Surrogate-model predictions

1. cubic BeS(110) covered by TiAl3-type NbGa3(101): ML-estimated r²SCAN+rVV10 (remark: this method failed a lab check: work of separation) interfacial work of separation 1.12 J m⁻²
2. Pd(001) on orthorhombic perovskite-type LaInO3(100): ML-estimated r²SCAN+rVV10 (remark: this method failed a lab check: a work of adhesion's change between two substrates) interfacial work of separation 1.73 J m⁻²
3. zinc-blende BN(110) covered by scheelite-type CaWO4(001): ML-estimated r²SCAN+rVV10 interfacial work of separation 1.09 J m⁻²
4. hexagonal Ti3Se4(10-10) covered by trigonal Zr5Te6(11-20): ML-estimated r²SCAN+rVV10 interfacial work of separation 1.33 J m⁻²
5. α-V3S(100) covered by hexagonal Nb3S4(10-10): ML-estimated r²SCAN+rVV10 interfacial work of separation 2.54 J m⁻²
6. tetragonal SrTiN2(001) covered by tetragonal BiOI(001): ML-estimated r²SCAN+rVV10 interfacial work of separation 0.49 J m⁻²
7. cubic V3Si(100) covered by trigonal HfTe2(0001): ML-estimated r²SCAN+rVV10 interfacial work of separation 1.54 J m⁻²
8. orthorhombic InI(001) covered by cementite-type Cr3C(010): ML-estimated r²SCAN+rVV10 (remark: this method failed a lab check: work of separation) interfacial work of separation 1.82 J m⁻²
9. cubic Ni3Ge(100) covered by hexagonal close-packed Os(0001): ML-estimated r²SCAN+rVV10 interfacial work of separation 5.65 J m⁻²
10. MAX-phase V2GaC(0001) covered by tetragonal NbAs(001): ML-estimated r²SCAN+rVV10 interfacial work of separation 4.68 J m⁻²
11. P42/n Hf3Ge(110) on P63/mmc WS2(0001): ML-estimated r²SCAN+rVV10 (remark: this method failed a lab check: work of separation) interfacial work of separation 2.32 J m⁻²
12. Co(0001) on C40-type NbSi2(0001): ML-estimated r²SCAN+rVV10 (remark: this method has passed no lab check, and failed one on pairs that react) interfacial work of separation 4.26 J m⁻²